Estimated by a model fitted to DFT

surrogate r2SCAN+rVV10 predicts that P63/mmc Dy(0001) on Fd-3m Ti2C(110) has a work of interfacial separation of 3.46 J/m2.